At the ML-r²SCAN+rVV10 with HSE06 band edges level, R-3m KLuS2(10-14) on I-42d CuInS2(110) shows a valence band offset ΔEv (positive if lower in CuInS2) of -0.88 eV.
At the ML-r²SCAN+rVV10 with HSE06 band edges level, Fm-3m SnTe(100) on P43212 Y2Ge2O7(100) shows a valence band offset ΔEv (positive if lower in Y2Ge2O7) of 4.88 eV.
At the ML-r²SCAN+rVV10 with HSE06 band edges level, F-43m CuI(110) on Pnma TlAgTe(100), fit 2 shows a valence band offset ΔEv (positive if lower in TlAgTe) of -0.41 eV.
According to ML-r²SCAN+rVV10 with HSE06 band edges, an orthorhombic LaFeO3 (100)/zinc-blende AlSb (110) junction has a valence band offset ΔEv (positive if lower in AlSb) of -2.56 eV.
According to ML-r²SCAN+rVV10 with HSE06 band edges, an orthorhombic ZnSb (100)/orthorhombic Gd3NbO7 (100) junction (remark: 4f levels left out) has a valence band offset ΔEv (positive if lower in Gd3NbO7) of 3.36 eV.
According to ML-r²SCAN+rVV10 with HSE06 band edges, a cubic InSb (110)/tetragonal Bi2O2Se (101) junction has a valence band offset ΔEv (positive if lower in Bi2O2Se) of 1.13 eV.
According to ML-r²SCAN+rVV10 with HSE06 band edges, an orthorhombic BaCl2 (100)/cubic BaTe (100) junction has a valence band offset ΔEv (positive if lower in BaTe) of -3.16 eV.
According to ML-r²SCAN+rVV10 with HSE06 band edges, Pnma GdAlO3(110) on P4/nmm PrOBr(001) (remark: 4f levels left out) has a valence band offset ΔEv (positive if lower in PrOBr) of 0.39 eV.
At the ML-r²SCAN+rVV10 with HSE06 band edges level, a cubic ZnAl2O4 (100)/tetragonal CuGaSe2 (101) junction shows a valence band offset ΔEv (positive if lower in CuGaSe2) of -3.28 eV.
At the ML-r²SCAN+rVV10 with HSE06 band edges level, a cubic KCl (100)/cubic CaS (100) junction shows a valence band offset ΔEv (positive if lower in CaS) of -2.55 eV.
At the ML-r²SCAN+rVV10 with HSE06 band edges level, a trigonal MgCl2 (0001)/cubic Si (111) junction, fit 2 shows a valence band offset ΔEv (positive if lower in Si) of -3.90 eV.
According to ML-r²SCAN+rVV10 with HSE06 band edges, a cubic PbTe (110)/tetragonal AlInAs2 (112) [zincblende (110)] junction has a valence band offset ΔEv (positive if lower in AlInAs2) of 0.01 eV.
According to ML-r²SCAN+rVV10 with HSE06 band edges, a monoclinic In6S7 (100)/tetragonal CuGaS2 (110) junction has a valence band offset ΔEv (positive if lower in CuGaS2) of 0.51 eV.
According to ML-r²SCAN+rVV10 with HSE06 band edges, a trirutile MgTa2O6 (101)/tetragonal Cu2CdSnS4 (001) junction has a valence band offset ΔEv (positive if lower in Cu2CdSnS4) of -2.78 eV.
According to ML-r²SCAN+rVV10 with HSE06 band edges, a zircon-type YVO4 (100)/fluorite ThO2 (111) junction has a valence band offset ΔEv (positive if lower in ThO2) of -1.05 eV.
According to ML-r²SCAN+rVV10 with HSE06 band edges, a cubic Ba2MgWO6 (110)/hexagonal MoS2 (0001) junction, fit 2 has a valence band offset ΔEv (positive if lower in MoS2) of -1.50 eV.
At the ML-r²SCAN+rVV10 with HSE06 band edges level, a cubic Cu3TaSe4 (100)/tetragonal AgAlSe2 (110) junction shows a valence band offset ΔEv (positive if lower in AgAlSe2) of 0.75 eV.
At the ML-r²SCAN+rVV10 with HSE06 band edges level, a trigonal Te (10-10)/cubic BeSe (110) junction, fit 2 shows a valence band offset ΔEv (positive if lower in BeSe) of 1.65 eV.
At the ML-r²SCAN+rVV10 with HSE06 band edges level, a pyrochlore La2Zr2O7 (110)/cubic Y2Ti2O7 (100) junction shows a valence band offset ΔEv (positive if lower in Y2Ti2O7) of 0.03 eV.
At the ML-r²SCAN+rVV10 with HSE06 band edges level, a tetragonal BaO2 (001)/spinel ZnAl2S4 (110) junction, fit 2 shows a valence band offset ΔEv (positive if lower in ZnAl2S4) of 1.04 eV.
According to ML-r²SCAN+rVV10 with HSE06 band edges, a hexagonal AgCoO2 (10-10)/rhombohedral Ba2BiSbO6 (11-20) junction has a valence band offset ΔEv (positive if lower in Ba2BiSbO6) of -0.26 eV.
At the ML-r²SCAN+rVV10 with HSE06 band edges level, Fm-3m Li2S(110) on P3221 SiO2(10-10), fit 2 shows a valence band offset ΔEv (positive if lower in SiO2) of 2.71 eV.
At the ML-r²SCAN+rVV10 with HSE06 band edges level, a cubic ZnSe (110)/tetragonal SrO2 (001) junction shows a valence band offset ΔEv (positive if lower in SrO2) of 0.28 eV.
At the ML-r²SCAN+rVV10 with HSE06 band edges level, a cubic KMgF3 (100)/tetragonal CuGaS2 (101) junction shows a valence band offset ΔEv (positive if lower in CuGaS2) of -4.15 eV.